Approximate values: calculated results with some random noise added.

Here the segregation energy normalized by the number of defects for the oxygen-decorated Σ11(113) boundary in copper (interstitial site no. 1, supercell of 3 base cells) is given by approximate r²SCAN as -0.40 eV.
If you need the segregation energy normalized by the number of defects for a Σ3(112) grain boundary in Mo with C in hole 2, in a 3-fold cell, approximate r²SCAN (VASP, on a learned potential's structure, cutoff ev: 450, mesh ang: 32, semicore: True) gives about -1.97 eV.
We consider a Σ19 grain boundary on the (331) plane of copper with silicon in interstitial hole 1, for which the approximate r²SCAN (Ansatz, relaxing) segregation energy normalized by the number of defects is about -0.26 eV.
Next is a Σ5 twist (100) grain boundary in Co with F in hole 3 and N for its roomy atom and B for its tight atom, where approximate r²SCAN (Ansatz, mesh ang: 48) puts the segregation energy normalized by the number of defects at about -1.39 eV.
